Surrogate-model predictions

Formula, Method, Remark, Work of separation [J/m²]
cubic V(110) deposited on orthorhombic RuSb₂(101), ML-r2SCAN+rVV10, this method failed a lab check: work of separation, 3.6
orthorhombic PdSi(011) deposited on hexagonal CaAgAs(10-10), ML-r2SCAN+rVV10, this method failed a lab check: work of separation, 1.82
TiAl(101)/CoSi(001), ML-r2SCAN+rVV10, "this method has passed no lab check, and failed one on pairs that react", 3.74
monoclinic Pd₅B₂(100) deposited on tetragonal Ta₅Si₃(101), ML-r2SCAN+rVV10, -, 4.31
P4/nmm SnO(001) on R-3m KLaO2(10-14), ML-r2SCAN+rVV10, -, 0.41
cubic TiW(100) [bcc (100)] deposited on cubic Li₃Sb(100), ML-r2SCAN+rVV10, this method failed a lab check: work of separation, 1.56
hexagonal Zr(0001) deposited on hexagonal Re(10-10), ML-r2SCAN+rVV10, -, 5.14
trigonal Sb₂Te(0001) deposited on cubic BaS(100), ML-r2SCAN+rVV10, this method failed a lab check: work of separation, 0.33
cubic FeNi₃(111) deposited on tetragonal AlInAs₂(100) [zincblende (110)], ML-r2SCAN+rVV10, this method failed a lab check: work of separation, 2.22
cubic Nb(110) deposited on hexagonal LaCu₂(10-11), ML-r2SCAN+rVV10, -, 2.74
P-3m1 ZrSe2(0001) on Fm-3m AgCl(110), ML-r2SCAN+rVV10, -, 0.4
trigonal HfTe₂(0001) deposited on orthorhombic CrB₄(001), ML-r2SCAN+rVV10, -, 0.95